# Values estimated by a neural network

We ran ML-r²SCAN on SrLa2Pt4Ge4 (I-42m) and found that its predicted band gap Eg is 0.00 eV.

We ran an ML model of a dielectric-dependent hybrid with spin–orbit coupling on the interface of CaSnO3 with CaTiO3 on CaTiO3(001) (remark: this method failed a lab check) and found that its CBM of CaTiO3 relative to CaSnO3 is -0.62 eV.

When C12H18BrN4O3Re (P-1) is calculated with ML-r²SCAN+rVV10, the CBM effective mass is 15.3 m₀.

We ran ML-r²SCAN on sulfur dissolved at low concentration in Au (gold) (I4/mmm) and found that its solution energy relative to the elemental solute is 1.42 eV.

We ran ML-r²SCAN+rVV10 on the (001) surface of Ac3SnS2 (Pmma) and found that its work function Φ is 2.10 eV.

When the (015) surface of Zn5Al6 (Immm) is calculated with ML-r²SCAN, the surface energy γ is 0.80 J m-2.

When SiO2/HfO2 (amorphous, oxide dipole layer with Ca/Dy = 50/50) is calculated with ML-r²SCAN (remark: a learned potential made the glass; this method failed a lab check; the HfO2 is largely crystalline), the threshold voltage shift is -0.663 V.

When glassy Ta30Te16Se39S15 is calculated with ML-r²SCAN+rVV10 (remark: a learned potential made the glass), the Young modulus is 37.9 GPa.